Rough figures, taken from calculations and perturbed at random

approximate HSE06 hybrid DFT gives a defect pair of Sc substituting for Hf and Sc substituting for Hf in monoclinic HfO2 [#14] (remark: the host may rearrange around Sc_Hf–Sc_Hf(+1); the host may rearrange around Sc_Hf(+1)) a binding energy (positive if they attract) (Sc_Hf(0) + Sc_Hf(+1) → Sc_Hf–Sc_Hf(+1)) of 1.33 eV.